{"formula": "AuAg2Pd", "sg": "#216", "xc": "ML-r²SCAN", "volume per atom [Å³/atom]": 17}
{"formula": "Nb4O7", "sg": "#2", "xc": "ML-r²SCAN+U", "estimated dE_g^dir/d ln V [eV]": 0.9}